In place of calculations or measurements, all entries below give a machine-learned model's estimate of what the named method would yield. Some random noise has been added.

Going by surrogate HSE06, the neutral-pair binding energy (positive when the pair is more stable than its separate neutral parts) for the first-neighbour pair formed by a substitutional Cd atom and H on the Ge sublattice in Ge should be 1.46 eV.
If you need the defect-pair binding energy for the nearest-neighbour configuration of a substitutional Zr atom and a substitutional Cu atom in Ge (Fd-3m) (remark: all defects neutral), surrogate HSE06 gives 1.5 eV.
Within the surrogate HSE06 approximation, the defect-defect binding energy for the Ba-on-Ge substitution with Ca at a site normally held by Si as its nearest neighbour in SiGe (F-43m) (remark: all defects neutral) takes the value 2.71 eV.
For reference, the surrogate HSE06 pair binding energy for interstitial Pt directly beside the F-on-Ge substitution in SiGe, ordered as zinc blende (the real alloy is random) (remark: all defects neutral) is about 3.4 eV.
For a pair of adjacent defects in SiGe, ordered as zinc blende (the real alloy is random) comprising interstitial Fe and Ta at an interstitial site, the neutral-pair binding energy (positive when the pair is more stable than its separate neutral parts) expected from surrogate HSE06 is 1.16 eV.
For a system consisting of one Na atom in place of a host Si atom immediately neighbouring C at an interstitial site in SiGe, ordered as zinc blende (the real alloy is random), the surrogate HSE06 neutral complex binding energy is 2.8 eV.
With the surrogate HSE06 functional, the stepwise interstitial binding energy for the complex formed when a single F interstitial joins a monovacancy with three Mg substituted in its first shell in germanium (remark: all defects neutral) works out to about 3.8 eV.
For W substituting for Ge and Cu substituting for Si side by side in SiGe, ordered as zinc blende (the real alloy is random), surrogate HSE06 gives the binding energy (cost of moving the two defects far apart, all species neutral) as 1.0 eV.
For a defect pair in SiGe, ordered as zinc blende (the real alloy is random) with Li occupying one Si site next to an extra Ta atom between lattice sites, the surrogate HSE06 defect binding energy (pair and separate parts all uncharged, positive means bound) is 2.5 eV.
The defect-defect binding energy for a complex of Ba on the Si sublattice and one La atom in place of a host Ge atom at nearest-neighbour separation in SiGe, ordered as zinc blende (the real alloy is random) (remark: all defects neutral), according to surrogate HSE06, is about 2.0 eV.
Surrogate HSE06 trap binding energy (last interstitial only, all species neutral, positive if trapped) for the Ru interstitial added to the dopant-decorated vacancy Mg3V in silicon: 2.1 eV.
